Surrogate-model predictions

Formula	Symmetry	System	Method	Migration barrier [eV]
Sc2O3	Ia-3	Ta migration by the interstitial mechanism, bixbyite, charge +5	surrogate r²SCAN	2.35
ZnSe	F-43m	Fe migration by the interstitial mechanism, zinc-blende, charge +1	estimated r²SCAN	0.37
zircon-type ZrSiO4	I41/amd	interstitial tin (Sn(i)) diffusion, charge state +2	ML-estimated HSE06	0.76
tetragonal STO	I4/mcm	interstitial gallium (Ga(i)) diffusion, charge state +1	estimated HSE06	1
CdTe	F-43m	Cr migration by the interstitial mechanism, zinc-blende, charge +2	ML-estimated r²SCAN	0.63
cuprite copper(I) oxide	Pn-3m	interstitial iodine (I(i)) diffusion, charge state -1	ML-r²SCAN	0.33
4H-silicon carbide	P63mc	interstitial tungsten (W(i)) diffusion, charge state +4	estimated HSE06	2.4
zincblende gallium(III) arsenide	F-43m	diffusion of the Cd(Ga)-Vac(Ga) complex, charge state -4	estimated r²SCAN	2.07
HfO2	Pca21	Re migration by the vacancy mechanism, polar orthorhombic, on Hf's site, paired with a vacancy of Hf, charge -1	ML-r²SCAN	3.14
Al2O3	C2/m	Sr migration by the interstitial mechanism, θ-phase, charge +2	ML-predicted HSE06	1.06
zincblende indium(III) phosphide	F-43m	interstitial aluminum (Al(i)) diffusion, charge state +3	ML-HSE06	1.5
hexagonal lanthana	P-3m1	interstitial zirconium (Zr(i)) diffusion, charge state 0	surrogate r²SCAN	1.14